Surrogate-model predictions

[estimated r2SCAN] zinc-blende GaAs, substitutional P on the As sublattice diffusing with a As vacancy carrying total charge -3: activation energy for migration = 2.78 eV
[surrogate r2SCAN] quartz-type GeO2, Se in interstitial configuration [+1]: kinetic barrier to long-range diffusion = 0.75 eV